ML estimates for materials that may not exist (not first-principles results):

ML-r2SCAN+U predicts that Fr4ZnF6 (R-3c) has a mh* (ab plane) of 11.7 m_0.